# Machine-learning estimates for materials that may not exist (not calculations)

With ML-r2SCAN+rVV10, we obtain for monolayer GeSe on WSi2(110) an energy per unit area to separate the interface into unrelaxed slabs of 1.59 J m⁻².